Estimates, from a fitted model

ML-estimated elastic constant C12 of Co2Si3Sn4 at 300 K: 47.9 GPa